At the ML-r²SCAN with HSE06 band edges level, a scandium vacancy (V(Sc)) in monoclinic Sc2Ge2O7 (C2/m, monoclinic) (optimal growth conditions for forming the defect) (remark: further charges may be stable) shows a formation energy (E_F = E_g/2) of 3.42 eV.

At the ML-r²SCAN+rVV10 with HSE06 band edges level, a sulfur interstitial (S(i)) in orthorhombic ScAsS3 (Pnma, orthorhombic) (optimal growth conditions for forming the defect) (remark: further charges may be stable) shows a formation energy (E_F = E_g/2) of 1.05 eV.

According to ML-r²SCAN with HSE06 band edges, a lithium interstitial (Li(i)) in monoclinic Na14Li21Ta5O30 (Cc, monoclinic) (optimal growth conditions for forming the defect) (remark: further charges may be stable) has a formation energy (E_F = E_g/2) of -0.43 eV.

At the ML-r²SCAN with HSE06 band edges level, Cu on Al's site in CuAlO2 (P63/mmc) (in the growth that favours it most) (remark: further charges may be stable) shows a formation energy (E_F = E_g/2) of 0.16 eV.

According to an ML model of the study of a defect (r²SCAN, against HSE06's band edges), Sb on Se's site in Ag2In2Se3S (C2) (remark: further charges may be stable) has a ΔE_f of the defect at midgap under optimal growth conditions for its formation of 1.38 eV.

According to an ML model of the study of a defect (r²SCAN, against HSE06's band edges, with one trapped carrier's self-interaction removed), sodium substituting for hafnium (Na(Hf)) in trigonal HfZrO4 (P32, trigonal) (remark: further charges may be stable) has a ΔE_f of the defect at midgap under optimal growth conditions for its formation of 0.47 eV.

At the ML-r²SCAN+rVV10 with HSE06 band edges level, a phosphorus vacancy (V(P)) in tetragonal AgIn3P2S2 (P-4m2, tetragonal) (optimal growth conditions for forming the defect) (remark: further charges may be stable) shows a formation energy (E_F = E_g/2) of 2.45 eV.

According to ML-r²SCAN with HSE06 band edges, Se on O's site in Ba4Sn3O10 (I4/mmm) (in the growth that favours it most) (remark: further charges may be stable) has a formation energy (E_F = E_g/2) of 2.18 eV.

At the ML-r²SCAN+rVV10 with HSE06 band edges level, a cesium interstitial (Cs(i)) in monoclinic Cs6GaBi3 (P21/m, monoclinic) (optimal growth conditions for forming the defect) (remark: further charges may be stable) shows a formation energy (E_F = E_g/2) of 0.78 eV.

According to ML-r²SCAN with HSE06 band edges, phosphorus substituting for sulfur (P(S)) in wurtz-stannite Ag2CdSiS4 (optimal growth conditions for forming the defect) (remark: further charges may be stable) has a formation energy (E_F = E_g/2) of 1.06 eV.

According to ML-r²SCAN with HSE06 band edges, a sodium vacancy (V(Na)) in tetragonal NaZnAs (P4/nmm, tetragonal) (optimal growth conditions for forming the defect) (remark: further charges may be stable) has a formation energy (E_F = E_g/2) of -0.08 eV.

At the ML-r²SCAN+rVV10 with HSE06 band edges level, a sulfur-on-bismuth antisite (S(Bi)) in rhombohedral Bi2TeS2 (R3m, rhombohedral) (optimal growth conditions for forming the defect) (remark: further charges may be stable) shows a formation energy (E_F = E_g/2) of 1.34 eV.

At the ML-r²SCAN+rVV10 with HSE06 band edges level, phosphorus substituting for tellurium (P(Te)) in monoclinic TeO2 (C2/c, monoclinic) (optimal growth conditions for forming the defect) (remark: further charges may be stable) shows a formation energy (E_F = E_g/2) of 2.47 eV.

At the ML-r²SCAN+rVV10 with HSE06 band edges level, Se on Zn's site in Zn3Te2Se (Cc) (in the growth that favours it most) (remark: further charges may be stable) shows a formation energy (E_F = E_g/2) of 2.42 eV.

According to ML-r²SCAN with HSE06 band edges, cadmium substituting for aluminum (Cd(Al)) in monoclinic Ca3AlN3 (P21/c, monoclinic) (optimal growth conditions for forming the defect) (remark: further charges may be stable) has a formation energy (E_F = E_g/2) of 1.61 eV.

At the ML-r²SCAN with HSE06 band edges level, niobium substituting for hafnium (Nb(Hf)) in hexagonal Hf2N2S (P63/mmc, hexagonal) (optimal growth conditions for forming the defect) (remark: further charges may be stable) shows a formation energy (E_F = E_g/2) of 0.52 eV.

According to ML-r²SCAN with HSE06 band edges, lanthanum substituting for calcium (La(Ca)) in perovskite CaHfS3 (optimal growth conditions for forming the defect) (remark: further charges may be stable) has a formation energy (E_F = E_g/2) of -0.95 eV.

According to ML-r²SCAN with HSE06 band edges, a scandium-on-indium antisite (Sc(In)) in cubic InSc3P4 (P-43m, cubic) (optimal growth conditions for forming the defect) (remark: further charges may be stable) has a formation energy (E_F = E_g/2) of 0.79 eV.

At the ML model of the study of a defect (r²SCAN, against HSE06's band edges) level, fluorine substituting for sulfur (F(S)) in tetragonal Ge4S5Se3 (I-4c2, tetragonal) (remark: further charges may be stable) shows a ΔE_f of the defect at midgap under optimal growth conditions for its formation of 1.26 eV.

According to ML-r²SCAN with HSE06 band edges, molybdenum substituting for oxygen (Mo(O)) in triclinic Bi6Ti3TeO18 (P1, triclinic) (optimal growth conditions for forming the defect) (remark: further charges may be stable) has a formation energy (E_F = E_g/2) of 5.03 eV.

At the ML model of the study of a defect (r²SCAN, against HSE06's band edges, with one trapped carrier's self-interaction removed) level, phosphorus substituting for silicon (P(Si)) in rhombohedral Zn2SiO4 (R-3, rhombohedral) (remark: further charges may be stable) shows a ΔE_f of the defect at midgap under optimal growth conditions for its formation of -0.92 eV.

According to ML-r²SCAN with HSE06 band edges, a titanium vacancy (V(Ti)) in monoclinic Cu2TiO5 (C2, monoclinic) (optimal growth conditions for forming the defect) (remark: further charges may be stable) has a formation energy (E_F = E_g/2) of 4.24 eV.

At the ML model of the study of a defect (r²SCAN, against HSE06's band edges) level, germanium substituting for silver (Ge(Ag)) in rhombohedral KNa2Ag3P2 (R-3m, rhombohedral) (remark: further charges may be stable) shows a ΔE_f of the defect at midgap under optimal growth conditions for its formation of 0.84 eV.

According to ML-r²SCAN+rVV10 with HSE06 band edges, an oxygen interstitial (O(i)) in rhombohedral MoTe2 (R3m, rhombohedral) (optimal growth conditions for forming the defect) (remark: further charges may be stable) has a formation energy (E_F = E_g/2) of 1.89 eV.

At the ML model of the study of a defect (r²SCAN, against HSE06's band edges) level, interstitial Br in Ca4GeN4 (P21/c) (remark: further charges may be stable) shows a ΔE_f of the defect at midgap under optimal growth conditions for its formation of 4.27 eV.

At the ML-r²SCAN with HSE06 band edges level, magnesium substituting for gallium (Mg(Ga)) in rhombohedral Ga3O3(PO4) (R3m, rhombohedral) (optimal growth conditions for forming the defect) (remark: further charges may be stable) shows a formation energy (E_F = E_g/2) of 0.96 eV.

According to an ML model of the study of a defect (r²SCAN, against HSE06's band edges), interstitial H in TaIrCuAl (F-43m) (remark: further charges may be stable) has a ΔE_f of the defect at midgap under optimal growth conditions for its formation of 1.59 eV.

According to an ML model of the study of a defect (r²SCAN+rVV10, against HSE06's band edges), a carbon interstitial (C(i)) in rhombohedral SnGe7Te8 (R3m, rhombohedral) (remark: further charges may be stable) has a ΔE_f of the defect at midgap under optimal growth conditions for its formation of 3.14 eV.

According to ML-r²SCAN with HSE06 band edges, aluminum substituting for germanium (Al(Ge)) in triclinic Ge3Si13 (P1, triclinic) (optimal growth conditions for forming the defect) (remark: further charges may be stable) has a formation energy (E_F = E_g/2) of 0.53 eV.

According to ML-r²SCAN with HSE06 band edges, nitrogen substituting for oxygen (N(O)) in orthorhombic SnSO4 (Pnma, orthorhombic) (optimal growth conditions for forming the defect) (remark: further charges may be stable) has a formation energy (E_F = E_g/2) of 1.90 eV.

According to ML-r²SCAN+rVV10 with HSE06 band edges, Ni vacancy in ZnNiP2S6 (P21/c) (in the growth that favours it most) (remark: further charges may be stable) has a formation energy (E_F = E_g/2) of 0.71 eV.

At the ML-r²SCAN+rVV10 with HSE06 band edges level, a magnesium vacancy (V(Mg)) in tetragonal Mg4ZnCd3Te2S6 (P-4m2, tetragonal) (optimal growth conditions for forming the defect) (remark: further charges may be stable) shows a formation energy (E_F = E_g/2) of 1.34 eV.